Sr2MgZnO4 (space group Cmmm, #65) | ML-HSEsol | formation energy -2.45 eV/atom
Dy3Co2Si3 (space group Cmcm, #63) | ML-DFT (r2SCAN) | formation energy -0.75 eV/atom
Y4Sc3Sn (space group Pmm2, #25) | ML-DFT (r2SCAN) | formation energy -0.20 eV/atom
Mg24UMo7O48 (space group P-1) | ML-r2SCANh | formation energy -2.71 eV/atom